Neural-network predictions for materials that may not exist (not first-principles results).

Calculations on non-crystalline SeS$_{3}$ with ML-r²SCAN+D3 (remark: a learned potential made the glass) yield an estimated gap without tail states of 2.3 eV.
Calculations on non-crystalline SiYON (24.4 at.% Si, 15.6 at.% Y, 36 at.% O and 24 at.% N) with ML-HSE06 (remark: a learned potential made the glass) yield an estimated gap with tail states of 4.4 eV.
Calculations on non-crystalline scandium silicon titanium oxide (Si/(Sc+Si+Ti) = 0.29, Ti/(Sc+Si+Ti) = 0.07) with ML-r2SCAN (remark: a learned potential made the glass) yield an estimated gap with tail states of 3.6 eV.
With ML-HSE06, we obtain for non-crystalline Se-Ga-Si (47 at.% Ga and 5 at.% Si, balance Se) (remark: a learned potential made the glass) an estimated gap without tail states of 2.4 eV.
With ML-HSE06, we obtain for non-crystalline Te-Si-Se-As (7 at.% Si, 5 at.% Se and 4 at.% As, balance Te) (remark: a learned potential made the glass) an estimated gap without tail states of 1.3 eV.
With ML-HSE06, we obtain for non-crystalline silicon aluminum tantalum oxide (Al/(Si+Al+Ta) = 0.26, Ta/(Si+Al+Ta) = 0.06) (remark: a learned potential made the glass) an estimated gap with tail states of 5.5 eV.
With ML-HSE06, we obtain for non-crystalline Te-As-Si-Se (20 at.% As, 17 at.% Si and 17 at.% Se, balance Te) (remark: a learned potential made the glass) an estimated gap without tail states of 1.7 eV.
Calculations on non-crystalline TaSiMgON (19.3 at.% Ta, 11.6 at.% Si, 4.2 at.% Mg, 43.5 at.% O and 21.4 at.% N) with ML-HSE06 (remark: a learned potential made the glass) yield an estimated gap with tail states of 3.3 eV.
Calculations on non-crystalline SiYAlON (21.5 at.% Si, 10.9 at.% Y, 6.6 at.% Al, 44.5 at.% O and 16.5 at.% N) with ML-r2SCAN (remark: a learned potential made the glass) yield an estimated gap with tail states of 3.7 eV.
With ML-r2SCAN, we obtain for amorphous Ta48As43Sc9 oxide (remark: a learned potential made the glass) an estimated gap with tail states of 3.6 eV.
Calculations on non-crystalline As-Te-Se-S (17 at.% Te, 16 at.% Se and 15 at.% S, balance As) with ML-r²SCAN+D3 (remark: a learned potential made the glass) yield an estimated gap without tail states of 1.4 eV.
With ML-r2SCAN, we obtain for amorphous Si51Y49 oxide (remark: a learned potential made the glass) an estimated gap with tail states of 4.6 eV.
With ML-HSE06, we obtain for non-crystalline Se-Ge (11 at.% Ge, balance Se) (remark: a learned potential made the glass) an estimated gap without tail states of 2.3 eV.
Calculations on amorphous As53Ge21Te26 with ML-r²SCAN+D3 (remark: a learned potential made the glass) yield an estimated gap without tail states of 1.1 eV.
With ML-r2SCAN, we obtain for non-crystalline silicon aluminum yttrium oxide (Si$_{0.81}$Al$_{0.11}$Y$_{0.08}$O$_{1.905}$) (remark: a learned potential made the glass) an estimated gap with tail states of 4.9 eV.
With ML-HSE06, we obtain for non-crystalline Ge-Se-As-P (37 at.% Se, 14 at.% As and 7 at.% P, balance Ge) (remark: a learned potential made the glass) an estimated gap without tail states of 1.7 eV.
With ML-HSE06, we obtain for non-crystalline Se-As (33 at.% As, balance Se) (remark: a learned potential made the glass) an estimated gap without tail states of 2.2 eV.
Calculations on non-crystalline SiSrON (25.3 at.% Si, 14.2 at.% Sr, 52 at.% O and 8.5 at.% N) with ML-HSE06 (remark: a learned potential made the glass) yield an estimated gap with tail states of 4.5 eV.
Calculations on non-crystalline Se-Si-S-Ge (20 at.% Si, 9 at.% S and 4 at.% Ge, balance Se) with ML-r²SCAN+D3 (remark: a learned potential made the glass) yield an estimated gap without tail states of 2.0 eV.
Calculations on non-crystalline SiSrMgON (27.4 at.% Si, 7.6 at.% Sr, 7.2 at.% Mg, 34.7 at.% O and 23.2 at.% N) with ML-HSE06 (remark: a learned potential made the glass) yield an estimated gap with tail states of 4.2 eV.
Calculations on amorphous As51Mg49 oxynitride with 5% N with ML-r2SCAN (remark: a learned potential made the glass) yield an estimated gap with tail states of 3.2 eV.
Calculations on non-crystalline Te-As-Ge-Sb (32 at.% As, 10 at.% Ge and 4 at.% Sb, balance Te) with ML-HSE06 (remark: a learned potential made the glass) yield an estimated gap without tail states of 1.4 eV.
With ML-HSE06, we obtain for amorphous As9Sb9S62Te20 (remark: a learned potential made the glass) an estimated gap without tail states of 1.8 eV.
Calculations on non-crystalline S-Ge-Te-Ga (22 at.% Ge, 21 at.% Te and 5 at.% Ga, balance S) with ML-HSE06 (remark: a learned potential made the glass) yield an estimated gap without tail states of 2.1 eV.
Calculations on non-crystalline S-As-Si-Se (28 at.% As, 21 at.% Si and 10 at.% Se, balance S) with ML-r²SCAN+D3 (remark: a learned potential made the glass) yield an estimated gap without tail states of 2.2 eV.
Calculations on amorphous Y48Se36Sc16 oxynitride with 40% N with ML-r2SCAN (remark: a learned potential made the glass) yield an estimated gap with tail states of 2.6 eV.
Calculations on amorphous Si56Al38Ta6 oxide with ML-r2SCAN (remark: a learned potential made the glass) yield an estimated gap with tail states of 4.3 eV.
Calculations on non-crystalline Te-Ge-Se (20 at.% Ge and 16 at.% Se, balance Te) with ML-r²SCAN+D3 (remark: a learned potential made the glass) yield an estimated gap without tail states of 1.0 eV.
Calculations on non-crystalline Te-Ga-Se (29 at.% Ga and 27 at.% Se, balance Te) with ML-r²SCAN+D3 (remark: a learned potential made the glass) yield an estimated gap without tail states of 1.2 eV.
With ML-r²SCAN+D3, we obtain for non-crystalline S-As-Ge (29 at.% As and 6 at.% Ge, balance S) (remark: a learned potential made the glass) an estimated gap without tail states of 2.2 eV.
Calculations on non-crystalline Ga-S-Ge (20 at.% S and 15 at.% Ge, balance Ga) with ML-HSE06 (remark: a learned potential made the glass) yield an estimated gap without tail states of 1.9 eV.
Calculations on non-crystalline tantalum aluminum silicon oxide (Al/(Ta+Al+Si) = 0.32, Si/(Ta+Al+Si) = 0.09) with ML-HSE06 (remark: a learned potential made the glass) yield an estimated gap with tail states of 4.8 eV.